# ML estimates for materials that may not exist (not calculations)

| compound | space group | functional | bulk modulus B<sub>0</sub> [GPa] |
|---|---|---|---|
| Y<sub>21</sub>AlSe<sub>41</sub> | Pna2<sub>1</sub> | ML-DFT-r2SCAN | 68 |